* enargite-type Cu3PS4, nitrogen substitutional on sulfur, in the growth regime where the defect forms most readily: ML-r2SCAN with HSE06 band edges (remark: further charges may be stable) formation energy ΔEf with the Fermi level at the center of the bandgap 1.29 eV
* Ga2AlAsTe3 (Cm, No. 8), carbon substitutional on arsenic: ML-HSE06 (remark: further charges may be stable) acceptor ionization energy (0/1−) 0.04 eV
* Y8Ge5Sb (I-4): ML-r2SCAN estimated E_gap 0.00 eV
* HgBe5O6 (C2/m), (100) surface: ML-r2SCAN ionization potential 6.02 eV
* non-crystalline As55S45: ML-r2SCAN+rVV10 (remark: a learned potential made the glass) formation energy -0.01 eV atom⁻¹
* La3Cu3P4 (I-43d, No. 220), (100) surface plane: ML-r2SCAN surface energy γ 0.97 J m⁻²
* amorphous Si49Ba40Al7P4 oxide: ML-r2SCAN with HSE06's shift (remark: a learned potential made the glass; this method failed a lab check) estimated band gap energy by the Tauc method 6.09 eV
* LaSeF(10-14) with a Ba3In2O6(001) overlayer, coincidence cell 2: ML-r2SCAN+rVV10 with HSE06 band edges VBM of Ba3In2O6 relative to LaSeF -1.17 eV